Predictions of a model fitted to DFT for possibly hypothetical materials (not first-principles results).

a-Al₂₇.₄Si₇.₂Sr₅.₆O₅₆.₇N₃ by ML-r²SCAN (remark: a learned potential made the glass) -> total dielectric constant (electronic + ionic) 8.3